Machine-learning estimates, not calculations

cubic ScPt(110)/trigonal BeF₂(10-10) was studied in estimated r2SCAN+rVV10 (remark: this method failed a lab check: work of separation), where its work of interfacial separation equals 1.3 J/m².

Within estimated r2SCAN+rVV10, I4/mmm TiAl3(001) on Cm AlGa3N4(010) [wurtzite (11-20)] (remark: this method failed a lab check: work of separation) is found to have a work of interfacial separation of 3 J/m².

orthorhombic Cu₂SnTe₃(010)/rhombohedral Ni₃Se₂(10-11) was studied in estimated r2SCAN+rVV10, where its work of interfacial separation equals 0.5 J/m².

Within estimated r2SCAN+rVV10, orthorhombic V₃B₄(001)/rhombohedral KTbS₂(0001) (remark: this method failed a lab check: work of separation) is found to have a work of interfacial separation of 0.4 J/m².

orthorhombic CaSnO₃(010)/tetragonal ThOS(001) was studied in estimated r2SCAN+rVV10, where its work of interfacial separation equals 1.2 J/m².

rhombohedral LaAlO₃(11-20)/rhombohedral BiAlO₃(11-20) was studied in estimated r2SCAN+rVV10, where its work of interfacial separation equals 3.7 J/m².

orthorhombic Hf₃AlN(021)/orthorhombic BaI₂(001) was studied in estimated r2SCAN+rVV10 (remark: this method failed a lab check: work of separation), where its work of interfacial separation equals 0.7 J/m².

Within estimated r2SCAN+rVV10, orthorhombic IrGe(011)/tetragonal AlInP₂(001) [zincblende (100)] (remark: this method failed a lab check: work of separation) is found to have a work of interfacial separation of 1.7 J/m².

Within estimated r2SCAN+rVV10, Fm-3m PtIn2(111) on P-4m2 AlInP2(100) [zincblende (110)] (remark: this method failed a lab check: work of separation) is found to have a work of interfacial separation of 1.1 J/m².

rhombohedral Zr₃O(10-11)/cubic La(100) was studied in estimated r2SCAN+rVV10, where its work of interfacial separation equals 2.3 J/m².

Within estimated r2SCAN+rVV10, Pbcn W2C(111) on Pmn21 Ag3AsS4(010) (remark: this method failed a lab check: work of separation) is found to have a work of interfacial separation of 2.6 J/m².

the Pd(111)–Nb-terminated NbB₂(0001) (aluminium diboride structure) interface was studied in estimated r2SCAN+rVV10 (remark: this method has passed no lab check, and failed one on pairs that react), where its work of separation (WoS) equals 5.6 J/m².

cubic Ir₃Ge₇(110)/orthorhombic LaYO₃(001) was studied in estimated r2SCAN+rVV10 (remark: this method failed a lab check: work of separation), where its work of interfacial separation equals 1.8 J/m².

hexagonal YCu₅(10-10)/CsCl-type TbMg(110) was studied in estimated r2SCAN+rVV10, where its work of interfacial separation equals 2.4 J/m².

hexagonal YGa₂(0001)/triclinic CaGe₂O₅(10-1) was studied in estimated r2SCAN+rVV10 (remark: this method failed a lab check: work of separation), where its work of interfacial separation equals 3.3 J/m².

Within estimated r2SCAN+rVV10, body-centered cubic Na(110)/inverse perovskite Ti₃AlN(110) is found to have a work of interfacial separation of 1.1 J/m².

Within estimated r2SCAN+rVV10, cubic Mo₃Si(110)/ζ-Fe2N-type W₂C(010) is found to have a work of interfacial separation of 5.7 J/m².

Within estimated r2SCAN+rVV10, orthorhombic V₂B₃(111)/hexagonal Ti(10-10) is found to have a work of interfacial separation of 5.2 J/m².

P63/mcm Nb5N6(0001) on C2/c ZnSiO3(100) was studied in estimated r2SCAN+rVV10 (remark: this method failed a lab check: work of separation), where its work of interfacial separation equals 3.3 J/m².

Within estimated r2SCAN+rVV10, rhombohedral Pt₂Te₃(0001)/cubic SiC₂N₄(100) (remark: this method failed a lab check: work of separation) is found to have a work of interfacial separation of 0.3 J/m².

Within estimated r2SCAN+rVV10, Fm-3m LaS(100) on C2/m TiO(20-1) is found to have a work of interfacial separation of 1.1 J/m².

Within estimated r2SCAN+rVV10, orthorhombic PtSi(101)/hexagonal Hf₅Al₃N(0001) is found to have a work of interfacial separation of 3.6 J/m².

pyrite-type PtAs₂(100)/matlockite-type NdOCl(001) was studied in estimated r2SCAN+rVV10, where its work of interfacial separation equals 0.6 J/m².

tetragonal Hf₃Si₂(110)/tetragonal NbAs(001) was studied in estimated r2SCAN+rVV10, where its work of interfacial separation equals 4.7 J/m².